Machine-learning estimates, not calculations

## cubic diindium trioxide, As–As defect pair (As_{In}–As_{In})
ML-HSE06 results
binding energy (positive if they attract) (Fermi level at the host's own trapped hole's level): -0.66 eV

## monoclinic hafnium(IV) oxide, Na–P defect pair (Na_{i}–P_{Hf})
ML-estimated HSE06 results
binding energy (positive if they attract) (P_Hf(-1) + Na_i(+1) → P_Hf–Na_i(0)): 0.91 eV

## CuAu-type In0.5Ga0.5As, Cl–Be defect pair (Cl_{i}–Be_{In}), alloy in an ordered configuration
ML-HSE06 results
binding energy (positive if they attract) (Fermi level at the conduction band's bottom): 0.42 eV

## 4H-SiC in P63mc, Pd on C's site next to interstitial Co
surrogate HSE06 results
binding energy (positive if they attract) (Pd_C(+1) + Co_i(+1) → Pd_C–Co_i(+2)): 0.48 eV

## alpha-quartz silicon(IV) oxide in P3221, No. 154, Y–B defect pair (Y_{Si}–B_{Si})
ML-estimated HSE06 results
binding energy (positive if they attract) (Fermi level at mid-gap): -0.5 eV

## sapphire (aluminum(III) oxide), Sn–Ca defect pair (Sn_{Al}–Ca_{Al})
ML-HSE06 results
binding energy (positive if they attract) (Ca_Al(+1) + Sn_Al(+1) → Ca_Al–Sn_Al(+2)): -0.04 eV

## beta-Ga2O3 in C2/m, I on O's site next to Mn on Ga's site
ML-predicted HSE06 results
binding energy (positive if they attract) (I_O(+2) + Mn_Ga(+2) → I_O–Mn_Ga(+4)): -0.64 eV

## hexagonal gallium mononitride, vacancy–S defect pair (Vac_{Ga}–S_{N})
ML-HSE06 results
binding energy (positive if they attract) (S_N(+1) + v_Ga(0) → S_N–v_Ga(+1)): 1.83 eV

## sinoite (disilicon dinitride oxide), Mn–Al defect pair (Mn_{Si}–Al_{Si})
ML-estimated HSE06 results
binding energy (positive if they attract) (Al_Si(-1) + Mn_Si(-1) → Al_Si–Mn_Si(-2)): -0.59 eV

## wurtzite zinc monoxide in P63mc, No. 186, Mg–Mg defect pair (Mg_{Zn}–Mg_{Zn})
ML-predicted HSE06 results
binding energy (positive if they attract) (between neutral defects): -0.01 eV

## cuprite red copper oxide, La–In defect pair (La_{Cu}–In_{Cu})
ML-predicted HSE06 results
binding energy (positive if they attract) (In_Cu(0) + La_Cu(+2) → In_Cu–La_Cu(+2)): 0.13 eV

## ZrSiO4 in I41/amd, Te on O's site next to interstitial C
ML-estimated HSE06 results
binding energy (positive if they attract) (Te_O(0) + C_i(+1) → Te_O–C_i(+1)): 0.76 eV

## HfZrO4 in Pc, K on Hf's site next to interstitial Li, an ordered alloy
ML-predicted HSE06 results
binding energy (positive if they attract) (K_Hf(-1) + Li_i(+1) → K_Hf–Li_i(0)): 0.56 eV

## tungstenite (tungsten(IV) sulfide) in P63/mmc, No. 194, Co–Re defect pair (Co_{i}–Re_{W})
ML-estimated HSE06 results
binding energy (positive if they attract) (between neutral defects): 0.54 eV

## diamond-cubic Ge in Fd-3m, Bi on Ge's site next to N on Ge's site
ML-HSE06 results
binding energy (positive if they attract) (Fermi level at mid-gap): 1.31 eV

## rhombohedral lanthanum aluminium oxide, C–Zn defect pair (C_{i}–Zn_{Al})
ML-estimated HSE06 results
binding energy (positive if they attract) (Zn_Al(-1) + C_i(-2) → Zn_Al–C_i(-3)): -0.04 eV

## zinc-blende GaAs in F-43m, Hf on Ga's site next to interstitial Li
ML-HSE06 results
binding energy (positive if they attract) (between neutral defects): -0.01 eV

## bixbyite scandium sesquioxide, N–Cd defect pair (N_{i}–Cd_{Sc})
estimated HSE06 results
binding energy (positive if they attract) (Cd_Sc(-1) + N_i(-1) → Cd_Sc–N_i(-2)): -0.11 eV

## wurtzite aluminium nitride, Li–Ag defect pair (Li_{i}–Ag_{Al})
estimated HSE06 results
binding energy (positive if they attract) (Ag_Al(-1) + Li_i(+1) → Ag_Al–Li_i(0)): 1.1 eV

## β-trisilicon tetranitride, silicon–nitrogen divacancy (Vac_{Si}–Vac_{N})
ML-HSE06 results
binding energy (positive if they attract) (between neutral defects): 5.27 eV

## zinc-blende ZnTe, complex of a substitutional K impurity at the Zn site and a native Zn interstitial
estimated HSE06 results
binding energy (positive if they attract) (K_Zn(-1) + Zn_i(0) → K_Zn–Zn_i(-1)): 0.23 eV

## zinc-blende gallium monophosphide, Ti–Br defect pair (Ti_{Ga}–Br_{P})
ML-HSE06 results
binding energy (positive if they attract) (Br_P(+2) + Ti_Ga(0) → Br_P–Ti_Ga(+2)): 0.41 eV

## zinc-blende InP in F-43m, B on In's site next to interstitial N
surrogate HSE06 results
binding energy (positive if they attract) (between neutral defects): 0.73 eV

## quartz-type germanium(IV) oxide, N–Mg defect pair (N_{i}–Mg_{Ge})
ML-predicted HSE06 results
binding energy (positive if they attract) (between neutral defects): 3.15 eV

## cubic diamond (carbon), F–B defect pair (F_{i}–B_{C})
ML-predicted HSE06 results
binding energy (positive if they attract) (B_C(-1) + F_i(-1) → B_C–F_i(-2)): -1.4 eV

## hexagonal lanthanum sesquioxide, F–Ca defect pair (F_{i}–Ca_{La})
ML-estimated HSE06 results
binding energy (positive if they attract) (between neutral defects): 0.82 eV

## BN in F-43m, Al on B's site next to Ga on B's site
ML-predicted HSE06 results
binding energy (positive if they attract) (Al_B(0) + Ga_B(-1) → Al_B–Ga_B(-1)): -0.12 eV

## monoclinic zirconium(IV) oxide in P21/c, No. 14, S–Cl defect pair (S_{O}–Cl_{O})
ML-predicted HSE06 results
binding energy (positive if they attract) (Cl_O(+1) + S_O(0) → Cl_O–S_O(+1)): 0.35 eV

## cubic cadmium(II) telluride, Cu–Ag defect pair (Cu_{i}–Ag_{Cd})
ML-HSE06 results
binding energy (positive if they attract) (Fermi level at the valence band's top): 0.31 eV

## 2H-tungsten(IV) selenide, Sc–Re defect pair (Sc_{W}–Re_{W})
surrogate HSE06 results
binding energy (positive if they attract) (between neutral defects): 1.42 eV

## indium gallium zinc oxide (InGaZnO4) in P2/m, No. 10, Na–Hf defect pair (Na_{Zn}–Hf_{Zn}), alloy in an ordered configuration
estimated HSE06 results
binding energy (positive if they attract) (Fermi level at mid-gap): 0.83 eV

## diamond cubic elemental silicon, Fe–As defect pair (Fe_{i}–As_{Si})
estimated HSE06 results
binding energy (positive if they attract) (As_Si(+1) + Fe_i(0) + e⁻ → As_Si–Fe_i(0)): 0.09 eV